ML estimates (not first-principles results).

1. Tl (0001)/HfC (110) interface: ML-r2SCAN+rVV10 (remark: this method failed a lab check) contact angle 0 degrees
2. NiAl (110)/HfSi (210) interface: ML-r2SCAN+rVV10 (remark: this method failed a lab check) contact angle 64 degrees
3. CoAl (110)/baddeleyite-type ZrO2 (111) interface: ML-r2SCAN+rVV10 (remark: this method failed a lab check) contact angle 121 degrees
4. Os(0001) on TiO2(110) (brookite structure): ML-r2SCAN+rVV10 (remark: this method failed a lab check) contact angle 131 degrees
5. Cu3Au (111)/Pd-terminated PdCoO2 (0001) interface: ML-r2SCAN+rVV10 (remark: this method failed a lab check) contact angle 0 degrees
6. Rh(001) on Hf-ended HfB2(0001) (aluminium diboride structure): ML-r2SCAN+rVV10 (remark: this method failed a lab check) contact angle 7 degrees
7. Sn(100) on YTaO4(010) (M′-fergusonite structure): ML-r2SCAN+rVV10 (remark: this method failed a lab check) contact angle 110 degrees
8. CuAu(101) on Ti2N(101) (anti-rutile structure): ML-r2SCAN+rVV10 (remark: this method failed a lab check) contact angle 11 degrees